Estimated by a model fitted to DFT

| Crystal | Symmetry | Case | Method | Remark | Result |
|---|---|---|---|---|---|
| theta-Al2O3 | - | nearest-neighbor pair of interstitial Cu and an extra, interstitial C atom | estimated HSE06 | shallow levels aren't counted | depth of the +2/+1 level below the CBM 4.21 eV |
| monoclinic HfO2 | P21/c | Y substituting for Hf and a single S atom replacing O side by side | surrogate HSE06 | shallow levels aren't counted | CBM-referenced depth of ε(-1/-2) 0.02 eV |